Mg3La4O9 [R-3m] was studied in ML-r²SCAN, where its hole effective mass equals 2.2 m_0.
Within ML-r²SCAN, Rb2GaF5 [P4/mmm] is found to have a hole effective mass of 7 m_0.